# Estimates from a network trained on simulations for possibly hypothetical materials (not calculations)

According to ML-r2SCAN shifted to the HSE06 gap, Cs2NaPu3Al2InS9 [No. 8] has a refractive index at long wavelengths of 2.43.

At the ML-DFT-r2SCAN level, Y3Sc3Au4Se8 [Cmmm] shows a states at the Fermi level of 0.255 per eV per atom.

According to ML-r2SCAN+U shifted to the HSE06 gap, Na2CuTlO4 [No. 186] has an efficiency of an ideal solar cell 0.5 μm thick by direct absorption of 12.8 %.

According to ML-DFT-r2SCAN, Zn2Pt2Ge3 [No. 63] has an absorption of a small sphere in water (700 to 1350 nm) of 4.39 μm²/μm³.